Zr3ScAl3N8 [P2/m, monoclinic] was studied in ML-DFT (r2SCAN) (remark: without LO-TO splitting), where its highest zone-center phonon frequency equals 759 cm⁻¹. Rb7Mn2I11 [C2/m] was studied in ML-r2SCAN+U+rVV10 (remark: without LO-TO splitting), where its highest zone-center phonon frequency equals 158 cm⁻¹. Within ML-DFT (r2SCAN), Zn2TiO4 [I4/mmm] (remark: without LO-TO splitting) is found to have a highest zone-center phonon frequency of 678 cm⁻¹. Within ML-r2SCAN+rVV10, K2AsP [P2_12_12_1, orthorhombic] (remark: without LO-TO splitting) is found to have a highest zone-center phonon frequency of 359 cm⁻¹. Within ML-DFT (r2SCAN), Ba2Ca2P2O [I4/mmm] (remark: without LO-TO splitting) is found to have a highest zone-center phonon frequency of 354 cm⁻¹. Within ML-DFT (r2SCAN), SnLi2TiF8 [P2/m] (remark: without LO-TO splitting) is found to have a highest zone-center phonon frequency of 610 cm⁻¹. Within ML-r2SCAN+U, Pb2Mg(BO3)2 [C2/m, monoclinic] (remark: without LO-TO splitting) is found to have a highest zone-center phonon frequency of 1249 cm⁻¹. Within ML-DFT (r2SCAN), ZrTi2Zn3As3N3 [I4_1/amd, tetragonal] (remark: without LO-TO splitting) is found to have a highest zone-center phonon frequency of 656 cm⁻¹. La4ScN5 [I4, tetragonal] was studied in ML-DFT (r2SCAN) (remark: without LO-TO splitting), where its highest zone-center phonon frequency equals 487 cm⁻¹. Within ML-DFT (r2SCAN), Li2Si2O5 [P21] (remark: without LO-TO splitting) is found to have a highest zone-center phonon frequency of 1144 cm⁻¹. LiAc2Mn8Se2O15 [P1, triclinic] was studied in ML-DFT (r2SCAN) (remark: without LO-TO splitting), where its highest zone-center phonon frequency equals 678 cm⁻¹. Within ML-DFT (r2SCAN), AgBeGaTe3 [Cm, monoclinic] (remark: without LO-TO splitting) is found to have a highest zone-center phonon frequency of 453 cm⁻¹. Within ML-DFT (r2SCAN), Zr6Ni3Se8O4 [P-3m1, trigonal] (remark: without LO-TO splitting) is found to have a highest zone-center phonon frequency of 540 cm⁻¹. Y2Te2S [P2_1/m, monoclinic] was studied in ML-r2SCAN+rVV10 (remark: without LO-TO splitting), where its highest zone-center phonon frequency equals 305 cm⁻¹. Within ML-DFT (r2SCAN), Cu2GaBS4 [I-42m] (remark: without LO-TO splitting) is found to have a highest zone-center phonon frequency of 616 cm⁻¹. Within ML-r2SCAN+rVV10, BaCs2SiSe4 [I222, orthorhombic] (remark: without LO-TO splitting) is found to have a highest zone-center phonon frequency of 403 cm⁻¹. Within ML-r2SCAN+U, Mg3Mn5In4F31 [P-1] (remark: without LO-TO splitting) is found to have a highest zone-center phonon frequency of 638 cm⁻¹. Er2CuBiB4Au3O16 [C2, monoclinic] was studied in ML-r2SCAN+U (remark: without LO-TO splitting), where its highest zone-center phonon frequency equals 1292 cm⁻¹. Within ML-r2SCAN+U, CuCoF8 [C2/c, monoclinic] (remark: without LO-TO splitting) is found to have a highest zone-center phonon frequency of 745 cm⁻¹. Ag2HgPuTi4O12 [Immm, orthorhombic] was studied in ML-r2SCANh (remark: without LO-TO splitting), where its highest zone-center phonon frequency equals 776 cm⁻¹. Ba6Ca2In3Bi8Te [P1, triclinic] was studied in ML-r2SCAN+rVV10 (remark: without LO-TO splitting), where its highest zone-center phonon frequency equals 183 cm⁻¹. BaAlS3 [Ibam, orthorhombic] was studied in ML-DFT (r2SCAN) (remark: without LO-TO splitting), where its highest zone-center phonon frequency equals 515 cm⁻¹. Within ML-DFT (r2SCAN), BaSr2Ta2CdO9 [P-3, trigonal] (remark: without LO-TO splitting) is found to have a highest zone-center phonon frequency of 830 cm⁻¹. ZrCoBi [F-43m, cubic] was studied in ML-DFT (r2SCAN) (remark: without LO-TO splitting), where its highest zone-center phonon frequency equals 215 cm⁻¹. Cs2LiCl3 [Pnma, orthorhombic] was studied in ML-DFT (r2SCAN) (remark: without LO-TO splitting), where its highest zone-center phonon frequency equals 371 cm⁻¹. YAgF4 [I41md] was studied in ML-DFT (r2SCAN) (remark: without LO-TO splitting), where its highest zone-center phonon frequency equals 479 cm⁻¹. Within ML-r2SCAN+rVV10, BiO(NO3) (bismuthyl nitrate) [Aem2, orthorhombic] (remark: without LO-TO splitting) is found to have a highest zone-center phonon frequency of 1590 cm⁻¹. Within ML-DFT (r2SCAN), GeS4 [P-4] (remark: without LO-TO splitting) is found to have a highest zone-center phonon frequency of 478 cm⁻¹. Within ML-DFT (r2SCAN), Sr2CrTaO6 [P6_3/mmc, hexagonal] (remark: without LO-TO splitting) is found to have a highest zone-center phonon frequency of 887 cm⁻¹. Y2Ti2Fe2Cu3Se10 [C2/c] was studied in ML-DFT (r2SCAN) (remark: without LO-TO splitting), where its highest zone-center phonon frequency equals 272 cm⁻¹. Within ML-DFT (r2SCAN), ScPaSi2O8 [P31m, trigonal] (remark: without LO-TO splitting) is found to have a highest zone-center phonon frequency of 1038 cm⁻¹. RbMnAsCl6 [P312, trigonal] was studied in ML-r2SCAN+U+rVV10 (remark: without LO-TO splitting), where its highest zone-center phonon frequency equals 294 cm⁻¹.